Read every value below as a machine-learned estimate of what the stated method would give, not as a calculation or measurement. Some random noise has been added.

Based on surrogate r2SCAN, the relaxed separation energy per unit area for a film of K(110) on Ta-ended TaN(0001) (tungsten carbide structure) with 6.7 atoms of Si per square nanometre at the interface (remark: not checked against measurements) is estimated at 1.34 J/m2.
Note that the surrogate r2SCAN segregation energy per atom (most stable interface position minus a position inside the semiconductor) for C at a site normally held by Si where ScP meets Si(001) (remark: an idealized interface) is 0.78 eV.
The surrogate HSE06 functional places the pairwise binding energy for a pair of adjacent defects in Si comprising Pt at a site normally held by Si and the vanadium interstitial (remark: all defects neutral) at 1.6 eV.
Property: binding energy; system: a defect pair in SiGe (F-43m) with the Zr interstitial next to Se occupying one Si site (remark: all defects neutral); surrogate HSE06 value: 1.3 eV.
With the surrogate r2SCAN functional, the segregation energy for the C-on-Si substitution at the interface between TiAl and Si(001) (remark: an idealized interface) works out to -1.0 eV.
Our surrogate HSE06 estimate of the pair binding energy for one Nb atom in an interstitial position paired with interstitial O at nearest-neighbour distance in quartz-type GeO2 (remark: all defects neutral) is 5.5 eV.
Surrogate r2SCAN interface segregation energy (referenced to the dopant inside the semiconductor, negative if the best interface site attracts it) for the Au interstitial placed at the amorphous Sc0.6La0.4O1.5-on-Si(001) interface (remark: an idealized interface; a learned potential made the glass): -1.5 eV.
Within the surrogate r2SCAN approximation, the interface segregation energy (referenced to the dopant inside the semiconductor, negative if the best interface site attracts it) for an interstitial Fe atom at the interface between BaSi6 and Si(001) (remark: an idealized interface) takes the value -0.1 eV.
The table lists the surrogate HSE06 binding energy (drop in energy from two distant neutral defects to one neutral pair) for the nearest-neighbour pair of substitutional Mg on the N site and one Ba atom in place of a host N atom in orthorhombic Si2N2O as 2.06 eV.
Note that the surrogate r2SCAN+rVV10 relaxed work of separation (impurity left on the energetically preferred surface) for Ag(111) on rutile-type RuO2(110) with 9.4e14 atoms/cm² of S between them (remark: this method has passed no lab check, and failed one on pairs that react) is about 1.05 J/m².
Surrogate HSE06 puts the pair binding energy (neutral charge states, negative if unbound) for vanadium substituting for Ge in the first coordination shell of Ag occupying one Si site in SiGe, ordered as zinc blende (the real alloy is random) at about 1.68 eV.
